These calculated values have been blurred a little, so none is exact.

What does approximate r2SCAN meta-GGA give for the migration barrier (in all three dimensions) of migration of the Co interstitial in zinc blende BAs (q=+1, unpaired electrons: 2)? about 1.72 eV.
In this work, the migration barrier (in all three dimensions) for migration of the Cr interstitial in zinc blende InP (q=+1, unpaired electrons: 5) at the approximate HSE06 hybrid DFT level is 0.82 eV.
For migration of the B interstitial in zircon-type ZrSiO4 (q=+3), we find the approximate HSE06 hybrid DFT migration barrier (along [0 0 1]) to be 0.74 eV.
We consider migration of the Mo interstitial in bixbyite Y2O3 (q=+2, unpaired electrons: 2) (remark: If the spin changes on the way, to 4 unpaired electrons, the barrier in r2SCAN could be as low as 2.21 eV; If the spin changes on the way, to 4 unpaired electrons, the barrier in HSE06 could be as low as 2.28 eV), for which the approximate r2SCAN meta-GGA migration barrier (in all three dimensions) is about 2.73 eV.
